# Values estimated by a neural network for possibly hypothetical materials (not first-principles results)

When C12H32O22Pu2 (P-1, #2) is calculated with ML-r²SCAN+rVV10 shifted to the HSE06 gap, the ideal solar cell efficiency η (thickness L = 0.5 μm, direct absorption) is 0.2 %.

When W5RuPdIr5 (P2/m, #10) is calculated with ML-r²SCAN, the total DOS at the Fermi energy is 0.565 per eV per atom.

We ran ML-r²SCAN shifted to the HSE06 gap on Ag5Al2F12 (C2/m, #12) and found that its E_onset (direct absorption, α = 1/μm) is 1.83 eV.

When Na(H2)(SeH) (Pmc21) is calculated with ML-r²SCAN+SOC, the magnitude of the conduction-band spin splitting is 0.0 meV.

We ran ML-HSE06 on interstitial O in CaTeO3 (P21/m) (remark: further charges may be stable) and found that its trap depth E_c − E_t (+1/0) is 2.97 eV.

We ran ML-r²SCAN+U on Ba3Ca5W8O24 (P222) and found that its m_e*[001] is 4.5 m₀.

We ran ML-r²SCAN+rVV10 on a-La28.1Si17.2O10.9N43.8 (remark: a learned potential made the glass) and found that its average number of nearest neighbors per cation is 5.40.

When ZnIr2Te3 (P-3m1, #164) is calculated with ML-r²SCAN+rVV10, the imaginary part of the interband dielectric function at 1 eV is 27.6.

We ran ML-r²SCAN+rVV10 on RhTe5 (Cmmm, #65) and found that its imaginary part of the interband dielectric function at 5 eV is 4.30.

We ran ML-r²SCAN on Na5SbO5 (C2/m, #12) and found that its Debye characteristic temperature is 485 K.

When CrInO3 (R-3c, #167) (calculated at 300 K) is calculated with ML-r²SCAN+U, the 4ph percentage of the scattering rate of heat-carrying modes is 6.3.

We ran ML-r²SCAN on La4YTe5 (I4/mmm) and found that its longitudinal acoustic velocity is 3.78 km/s.